compound & symmetry & system & method & E_f [eV] \\
\hline
Nd2O2Te (neodymium oxytelluride) & I4/mmm & neutral Nd-site vacancy, Nd-rich chemical potentials & ML-DFT (r2SCAN) & 9.3 \\
Li3MgAg6 & P4mm & neutral Li-site vacancy, Li-rich chemical potentials & ML-r²SCAN+rVV10 & 1.1 \\
Y6Ir5 & Immm & neutral Y-site vacancy, Y-rich chemical potentials & ML-DFT (r2SCAN) & 3.1 \\
Sr5In2Sn5 & P4/m & neutral In vacancy, In-rich & ML-r²SCAN+rVV10 & 1.1 \\
MgW2O7 & P21/c & neutral W-site vacancy, W-rich chemical potentials & ML-DFT (r2SCAN) & 13.3 \\
TaMoPt & I4mm & neutral Mo-site vacancy, Mo-rich chemical potentials & ML-DFT (r2SCAN) & 2.3 \\
RhPt & Pm-3m & neutral Rh-site vacancy, Rh-rich chemical potentials & ML-DFT (r2SCAN) & 0.9 \\
BiNbO4 (bismuth niobate) & P21/c & neutral O-site vacancy, O-rich chemical potentials & ML-DFT (r2SCAN) & 4.2 \\
NiRu5In4 & R-3m & neutral Ru vacancy, Ru-rich & ML-DFT (r2SCAN) & -0.1 \\
Sc6Ir5Ge & Immm & neutral Ge-site vacancy, Ge-rich chemical potentials & ML-DFT (r2SCAN) & 0.9 \\
SrAg2Au & I4/mmm & neutral Ag-site vacancy, Ag-rich chemical potentials & ML-DFT (r2SCAN) & 0.1 \\
Bi2IrO7 & P21/c & neutral O-site vacancy, O-rich chemical potentials & ML-DFT (r2SCAN) & 0.5 \\
Na4NdDy3Te8 & R-3m & neutral Te-site vacancy, Te-rich chemical potentials & ML-r²SCAN+rVV10 & 4.3 \\
ZrSiSe (zirconium silicon selenide) & P4/nmm & neutral Si-site vacancy, Si-rich chemical potentials & ML-DFT (r2SCAN) & 2.1 \\
GaVO4 & P-1 & neutral O vacancy, O-rich & ML-DFT (r2SCAN) & 4.3 \\
BeAlPSe & R3m & neutral Be-site vacancy, Be-rich chemical potentials & ML-DFT (r2SCAN) & 3.8 \\